Properties predicted by machine learning for possibly hypothetical materials

- Zr10WSb5 (1 1 1) surface (#97): ML-RPBE adsorption energy of Cl by RPBE -2.61 eV
- TaV2C2 (1 0 3) surface (#71): ML-r²SCAN adsorption energy of O by r2SCAN -2.42 eV
- GaBa4N3 (0001) surface (#194): ML-RPBE adsorption energy of H by RPBE -0.63 eV
- InZnAl3 (1 1 2) surface (#107): ML-RPBE adsorption energy of N by RPBE -0.61 eV
- NdNb6Ag2Sn5Hg2 (1 1 2) surface (#139): ML-BEEF-vdW, on RPBE's structures adsorption energy of H by BEEF-vdW -0.71 eV
- FrCs3MnSi9P7 (1 1 -1) surface (#15): an ML model of the study of adsorption in HSE06 (starting from r²SCAN's structures) adsorption energy of S by HSE06 -1.18 eV
- La2InGe (3 0 -1) surface (#11): ML-r²SCAN adsorption energy of O by r2SCAN -2.47 eV
- CaTm2S4 (1 1 1) surface (#10): ML-BEEF-vdW, on RPBE's structures adsorption energy of O by BEEF-vdW 0.93 eV
- MgTaTi2Ni4 (2 0 -1) surface (#12): an ML model of the study of adsorption in HSE06 (starting from r²SCAN's structures) adsorption energy of CO by HSE06 -2.18 eV
- Sc6C5 (1 1 -1) surface (#12): ML-r²SCAN adsorption energy of CO by r2SCAN -2.85 eV
- Ga2LuB (Pnma), (021) surface: an ML model of the study of adsorption in HSE06 (starting from r²SCAN's structures) adsorption energy of S by HSE06 -2.31 eV
- BAs (F-43m), (110) surface: an ML model of the study of adsorption in HSE06+D4 (starting from r²SCAN's structures) adsorption energy of CH3 by HSE06+D4 0.26 eV
- Ba2Mo5O9 (0 0 1) surface (#123): an ML model of the study of adsorption in HSE06 (starting from r²SCAN's structures) adsorption energy of H by HSE06 -0.08 eV
- MnPd6Zn (1 0 1) surface (#123): ML-RPBE adsorption energy of H by RPBE -0.31 eV
- BaRh5Sb2 (1 1 0) surface (#71): ML-r²SCAN adsorption energy of H2O by r2SCAN -0.77 eV
- Cr23C6-type Co23B6 (1 1 1) surface: ML-r²SCAN adsorption energy of H2O by r2SCAN -0.66 eV
- PrIrGe (10-11) surface (#187): ML-RPBE adsorption energy of H by RPBE -0.65 eV
- Y2MgPt3Ge4 (1 0 0) surface (#115): ML-RPBE adsorption energy of H by RPBE -0.23 eV
- Cu2ReCl6 (Pnn2), (100) surface: ML-BEEF-vdW, on RPBE's structures adsorption energy of H by BEEF-vdW 0.40 eV
- W8N (1 0 1) surface (#42): ML-RPBE adsorption energy of H by RPBE -0.74 eV
- CaPtGaSn (1 0 -1) surface (#12): ML-RPBE adsorption energy of N by RPBE 0.43 eV
- Cu4CoS4 (1 1 2) surface (#121): ML-RPBE adsorption energy of H by RPBE -0.13 eV
- Li2Ta (Pnma), (210) surface: an ML model of the study of adsorption in HSE06 (starting from r²SCAN's structures) adsorption energy of CO by HSE06 -2.18 eV
- Mg3InSn4 (1 1 0) surface (#123): ML-RPBE adsorption energy of H by RPBE 0.27 eV